Surrogate-model predictions

Within estimated HSE06 hybrid DFT, a Hf–S defect pair (Hf(Al)–S(O)) in sapphire (aluminium oxide) is found to have a binding energy of the complex (neutral defects, energy cost of separating the pair) of 0.36 eV. A Hf–O defect pair (Hf(Ga)–O(N)) in gallium(III) nitride was studied in estimated HSE06 hybrid DFT, where its binding energy of the complex (neutral defects, energy cost of separating the pair) equals -0.25 eV. Within surrogate HSE06 hybrid DFT, a B–Cr defect pair (B(Si)–Cr(C)) in 4H-silicon carbide (P63mc) is found to have a binding energy of the complex ((B(Si)–Cr(C))¹⁺ formed from B(Si)¹⁻ + Cr(C)²⁺, energy cost of separating the pair) of 2.54 eV. Within ML-HSE06 hybrid DFT, a Lu–Mg defect pair (Lu(Hf)–Mg(Hf)) in m-hafnium dioxide is found to have a binding energy of the complex (Fermi level in the middle of the gap, energy cost of separating the pair) of -0.33 eV. Within estimated HSE06 hybrid DFT, a Sn–C defect pair (Sn(Al)–C(i)) in aluminum nitride is found to have a binding energy of the complex ((Sn(Al)–C(i))²⁺ formed from Sn(Al)¹⁺ + C(i)¹⁺, energy cost of separating the pair) of -0.47 eV.